A fitted model's guesses for possibly hypothetical materials (not first-principles results).

[ML-r2SCAN] U6CuMg (P4/mmm, no. 123): lowest free-carrier plasma energy = 2.6 eV
[ML-r2SCAN] GaFe9Sr2 (Cmmm, no. 65): bulk resistivity times mean free path along the axis where the product is largest = 26 ×10⁻¹⁶ Ω m²
[ML-r2SCAN] Ba2O2H2IF (P3m1, no. 156): ab-plane hole mass = 1.4 m₀
[ML-r2SCAN] Cs6KRbBr3Cl5 (Cmcm): r2SCAN Eg w/o SOC = 5.1 eV
[ML-r2SCAN shifted to the HSE06 gap] Co3Cd3Cs4NO12 (Cmcm, no. 63): optical absorption edge at 1 μm⁻¹ (direct transitions only) = 3.0 eV
[ML-r2SCAN] Pt6Al8ErLa (P2/m, no. 10): product of electrical resistivity ρ and carrier mean free path λ = 16 ×10⁻¹⁶ Ω m²
[ML-r2SCAN] InIrFeTi (F-43m, no. 216): density of states at the Fermi level with spin-orbit coupling = 0.59 per eV per atom
[ML-r2SCAN shifted to the HSE06 gap] Al2Zn2Se5 (Cmc21, no. 36): static refractive index n(0) = 2.4